# Output of a DFT surrogate for known or invented materials

1. rhombohedral indium metal (R-3m), Ru at infinite dilution: ML-r2SCAN+rVV10 solution energy relative to the elemental solute 1.46 eV